Estimates, from a fitted model

For each compound: ML-estimated optical dielectric constant; ML-estimated enthalpy of formation [eV/atom]; ML-estimated band gap [eV]; ML-estimated room-temperature thermal conductivity [W/(m K)]; ML-estimated bulk modulus [GPa]
orthorhombic SmErO3 [Pnma]: 4.09 -3.86 5.44 2.06 150
Ta2NiTe5: 22.6 -0.41 0.06 2.27 38
strontium manganate(VI): 4.56 -2.09 0.94 2.40 70
CoRuO3: 10.2 -1.22 0.63 8.2 210
Sr2TiTe4: 9.0 -1.38 0.38 0.56 31
Ga1.97Si0.03S3: 5.5 -1.04 3.04 2.50 49
Ru0.15W0.85F6: 2.31 -2.53 3.13 1.51 13
Mg4ErB3O10: 2.84 -3.12 6.53 3.46 140
AuInSe2: 8.7 -0.35 0.87 1.68 46
Lu3CF10: 2.25 -3.77 7.22 1.54 76
K3Pr2Cl9: 2.92 -2.54 6.00 0.87 23
Cs2NaBr3: 2.67 -2.02 6.63 0.56 15
SnMo4Se4S6: 12.2 -0.75 1.36 9.0 52
Co1.67Pr1.33O4: 5.5 -2.49 1.14 3.53 150
Sr2Cu(BrS)2: 4.85 -1.80 1.53 1.25 38
Sr5La3V2As3O10: 6.6 -2.80 0.70 1.79 80
Sr2Mg2Fe12O22 [R-3m]: 4.94 -2.03 1.93 5.0 160
Br9Ir2Rb3: 3.69 -1.17 2.06 0.62 14
GeP2S6: 5.2 -0.33 2.78 2.84 14
Pb1.83Mg0.2Nb1.8O6.39: 5.7 -2.31 3.48 1.13 90
La4EuFeCu2O11: 6.0 -2.89 1.64 3.05 140
RbCaPO4: 2.65 -3.00 7.58 1.92 59
MnNiF4: 2.20 -2.62 6.34 4.17 100
CeWF9: 2.24 -3.26 3.70 1.14 28